These calculated values have been blurred a little, so none is exact

approximate DFT-HSE06 gives the Mg-Nb pair (Mg(Ti)–Nb(Ti)) in anatase TiO₂ (I4₁/amd) (remark: the host may rearrange around Mg_Ti–Nb_Ti(+2); the host may rearrange around Mg_Ti(+1)) a pairing energy for (Mg(Ti)–Nb(Ti))²⁺ formed from Mg(Ti)⁺ + Nb(Ti)⁺ (isolated defects minus complex) of 0.33 eV.